compound; symmetry; system; theory; remark; result
Mg2K2S3; C2/m, #12; -; ML-r²SCAN+rVV10; -; elastic shear modulus 16.4 GPa
PtRbN; P42/mmc, #131; -; ML-DFT-r2SCAN; -; estimated bandgap energy 0.00 eV
non-crystalline Al0.45Ba0.2Sr0.18Si0.17O1.234N0.107; -; -; ML-r²SCAN with HSE06's shift; "a learned potential made the glass; this method failed a lab check"; estimated Tauc gap energy ET 4.88 eV
tetragonal dialuminum trisulfide; -; Fe(Al) center; ML-r²SCAN with HSE06 band edges; further charges may be stable; charge-state transition level (+/0) referenced to the VBM 0.31 eV
InAs1−xPx (x = 0.9375)/AlSb heterojunction grown on InP(001); -; -; ML-HSE06 + SOC; this method failed a lab check; hole barrier from the first layer into the second layer -0.86 eV
film of ZrSiSe(001) on PbCl2(001), lattice match 3; -; -; ML-r²SCAN+rVV10 with HSE06 band edges; this method failed a lab check; electron Schottky barrier 1.75 eV
non-crystalline Si26C50N24 (at.%, density 2.756 g/cm³); -; -; ML-DFT-r2SCAN; a learned potential made the glass; static relative permittivity εr 11.5
HfPo2Te3Se3; P3m1; -; ML-DFT-r2SCAN; -; bulk elastic modulus 19.6 GPa
YAl0.5Sc0.5O3/Ba0.5Sr0.5Ti0.25Ge0.75O3 on CaTiO3(001); -; -; an ML model of a dielectric-dependent hybrid + SOC; this method failed a lab check; hole barrier from the first layer into the second layer -0.15 eV
Al(001)/rutile-structured SnO2(110); -; -; ML-r²SCAN+rVV10; this method failed a lab check; ideal work of separation 1.99 J/m^2
LaCaGe2; Amm2, #38; -; ML-DFT-r2SCAN; -; bulk elastic modulus 59 GPa
non-crystalline Si0.9Ta0.1O1.342N0.472; -; -; ML-DFT-HSE06; a learned potential made the glass; estimated gap with tail states 3.59 eV
α-calcium difluoride; -; H(i) center; ML-DFT-HSE06; further charges may be stable; charge-state transition level (0/-) referenced to the VBM 6.41 eV
Mg2Er contact on c-BN(001); -; -; ML-DFT-r2SCAN; -; specific interface energy γi 2.28 J/m^2
InxAl1−xP (x = 0.8125)/In0.5Al0.5As0.5Sb0.5 heterojunction grown on InP(110); -; -; ML-HSE06 + SOC; this method failed a lab check; electron barrier from the first layer into the second layer 0.25 eV
K2LaBiS4; P2/m; -; ML-r²SCAN+rVV10; -; estimated bandgap energy 2.39 eV